Estimates for ideal, clean interfaces

Calculations on K(110) on OsB2(110) (ruthenium diboride structure) with ML-r2SCAN+rVV10 (remark: this method has passed no lab check, and failed one on pairs that react) yield a work of separation of 1.4 J/m2.
Calculations on a β-Ta2N(0001)/413 MAX phase AlTi4N3(0001) junction with ML-r2SCAN+rVV10 yield a work of separation of 6.74 J/m2.
With ML-r2SCAN+rVV10, we obtain for a cubic ZnFe2O4(100)/rhombohedral CuGaO2(01-12) junction a work of separation of 1.37 J/m2.
With ML-r2SCAN+rVV10, we obtain for a tetragonal ZrH2(101)/face-centered cubic Pd(110) junction a work of separation of 3.59 J/m2.